Surrogate-model predictions

When a tetragonal Hf3Ge2(111)/cubic HfRu(100) junction is calculated with surrogate r2SCAN+rVV10, the separation work is 4.95 J m-2.

When a face-centered cubic Ac(100)/tetragonal WO3(001) junction is calculated with surrogate r2SCAN+rVV10 (remark: this method failed a lab check: work of separation), the separation work is 3.25 J m-2.

We ran surrogate r2SCAN+rVV10 on a TiAl3-type NbGa3(101)/hexagonal InN(0001)A junction (remark: this method failed a lab check: work of separation) and found that its separation work is 2.67 J m-2.

When Pnma NiSi(001) on I4/mmm Sr4P2O(001) is calculated with surrogate r2SCAN+rVV10 (remark: this method failed a lab check: work of separation), the separation work is 1.46 J m-2.

We ran surrogate r2SCAN+rVV10 on a face-centered cubic Pt(111)/trigonal ZrSe2(0001) junction (remark: this method failed a lab check: work of separation) and found that its separation work is 1.11 J m-2.

We ran surrogate r2SCAN+rVV10 on an orthorhombic P2O5(100)/cubic Rb2PtCl6(110) junction and found that its separation work is 0.17 J m-2.

We ran surrogate r2SCAN+rVV10 on an orthorhombic Ir3Si4(100)/orthorhombic Fe3Al2Si4(001) junction and found that its separation work is 4.17 J m-2.

When a cubic LaCd(111)/hexagonal Ru(0001) junction is calculated with surrogate r2SCAN+rVV10, the separation work is 3.08 J m-2.

When a face-centered cubic Pb(100)/orthorhombic CaTiO3(010) junction is calculated with surrogate r2SCAN+rVV10 (remark: this method failed a lab check: work of separation), the separation work is 0.54 J m-2.

When I4/mmm Sr4As2O(001) on R-3m NaLuS2(10-14) is calculated with surrogate r2SCAN+rVV10, the separation work is 0.63 J m-2.

We ran surrogate r2SCAN+rVV10 on Fm-3m NbN(100) on R-3m SrZrN2(10-14) (remark: this method failed a lab check: work of separation) and found that its separation work is 1.19 J m-2.

We ran surrogate r2SCAN+rVV10 on the Ce(111)–scheelite-type HfGeO4(112) interface (remark: this method failed a lab check: a work of adhesion's change between two substrates) and found that its ideal work of separation (W_sep) is 3 J m-2.

When an orthorhombic CrB(010)/hexagonal Pt2Ge(10-11) junction is calculated with surrogate r2SCAN+rVV10, the separation work is 3.91 J m-2.

When a MgCu2-type YPt2(110)/orthorhombic ScGe(001) junction is calculated with surrogate r2SCAN+rVV10, the separation work is 3.08 J m-2.

When a tetragonal Hf2Si(001)/cubic CaSe(100) junction is calculated with surrogate r2SCAN+rVV10 (remark: this method failed a lab check: work of separation), the separation work is 1.24 J m-2.

When a trigonal Sb2Te(0001)/CuAu-type NbIr(100) junction is calculated with surrogate r2SCAN+rVV10, the separation work is 2.38 J m-2.

When an orthorhombic ZrPtGe(100)/cubic Mo3Ga(100) junction is calculated with surrogate r2SCAN+rVV10, the separation work is 4.11 J m-2.

We ran surrogate r2SCAN+rVV10 on a tetragonal NbRu(111)/hexagonal HfB2(10-11) junction and found that its separation work is 4.64 J m-2.

We ran surrogate r2SCAN+rVV10 on Fm-3m Na2Se(110) on P63mc CdS(11-20) and found that its separation work is 0.45 J m-2.

We ran surrogate r2SCAN+rVV10 on an anticotunnite Cs2S(100)/defect chalcopyrite ZnAl2Se4(100) junction and found that its separation work is 0.29 J m-2.

We ran surrogate r2SCAN+rVV10 on P3121 GeO2(10-10) on Pnma SrCO3(001) and found that its separation work is 1.37 J m-2.

When a hexagonal Cr2AlC(0001)/cubic ZrN(100) junction is calculated with surrogate r2SCAN+rVV10, the separation work is 2.85 J m-2.

We ran surrogate r2SCAN+rVV10 on a hexagonal ScB2(10-11)/tetragonal Ni3P(110) junction and found that its separation work is 3 J m-2.

When a cubic HoTl(100)/cubic MgS(100) junction is calculated with surrogate r2SCAN+rVV10 (remark: this method failed a lab check: work of separation), the separation work is 1.46 J m-2.

When a 3C-Ag(100)/tetragonal Ti4O5(101) junction is calculated with surrogate r2SCAN+rVV10, the separation work is 2.2 J m-2.

When a cubic HfN(100)/orthorhombic BaCl2(100) junction is calculated with surrogate r2SCAN+rVV10 (remark: this method failed a lab check: work of separation), the separation work is 0.7 J m-2.

We ran surrogate r2SCAN+rVV10 on a tetragonal PdHg(101)/orthorhombic Ca2Si(100) junction (remark: this method failed a lab check: work of separation) and found that its separation work is 1.44 J m-2.

When Fm-3m HfO2(111) on P2/c Lu2WO6(101) is calculated with surrogate r2SCAN+rVV10, the separation work is 1.25 J m-2.

When the Pb(111)–scheelite-type HfGeO4(001) interface is calculated with surrogate r2SCAN+rVV10 (remark: this method failed a lab check: a work of adhesion's change between two substrates), the ideal work of separation (W_sep) is 0.47 J m-2.

When a fcc Cu(100)/rhombohedral NaNO3(10-14) junction is calculated with surrogate r2SCAN+rVV10 (remark: this method failed a lab check: work of separation), the separation work is 0.56 J m-2.

We ran surrogate r2SCAN+rVV10 on P-6m2 MoP(10-11) on C2/m TiO(001) and found that its separation work is 2.69 J m-2.

We ran surrogate r2SCAN+rVV10 on a trigonal Ni2In3(10-10)/cubic Si(111) junction (remark: this method failed a lab check: work of separation) and found that its separation work is 2.64 J m-2.